These calculated values have been blurred a little, so none is exact

We ran approximate HSE06 hybrid DFT on As on N's site next to interstitial N in wurtzite GaN (P63mc) (remark: As_N–N_i(-1) is lower with its parts further apart) and found that its E_CBM - E(-1/0) is 0.67 eV.
We ran approximate HSE06 hybrid DFT on a complex of substitutional Si and substitutional N (Si(C)–N(C)) in cubic C (Fd-3m) and found that its E_CBM - E(0/+1) is 2.12 eV.
We ran approximate HSE06 hybrid DFT on a complex of Ga substituting for Al and Ca substituting for Al (Ga(Al)–Ca(Al)) in wurtzite AlN and found that its E_CBM - E(-1/0) is 4.67 eV.
We ran approximate HSE06 hybrid DFT on a complex of Mg substituting for Al and Hf substituting for Al (Mg(Al)–Hf(Al)) in alpha-Al₂O₃ and found that its E_CBM - E(-1/0) is 1.34 eV.
We ran approximate HSE06 hybrid DFT on Al on La's site next to Al on La's site in hexagonal La2O3 (P-3m1) (remark: some electrons of Al_La–Al_La(-2) may be the host's own) and found that its E_CBM - E(-2/0) is 0.4 eV.
We ran approximate HSE06 hybrid DFT on Be on Ga's site next to N on O's site in beta-Ga2O3 (C2/m) (remark: Be_Ga–N_O(+2) has rearranged away from the named sites; the host may rearrange around Be_Ga–N_O(+2); Be_Ga–N_O(+1) is lower with its parts further apart) and found that its E_CBM - E(+1/+2) is 2.89 eV.
We ran approximate HSE06 hybrid DFT on a complex of Ca substituting for Hf and Ca substituting for Hf (Ca(Hf)–Ca(Hf)) in monoclinic HfO₂ (remark: the host may rearrange around Ca_Hf–Ca_Hf(0); the host may rearrange around Ca_Hf–Ca_Hf(-1)) and found that its E_CBM - E(-1/0) is 5.28 eV.
When a complex of Se substituting for As and O substituting for As (Se(As)–O(As)) in zinc-blende GaAs is calculated with approximate HSE06 hybrid DFT (remark: the host may rearrange around O_As–Se_As(0)), the E_CBM - E(0/+2) is 0.94 eV.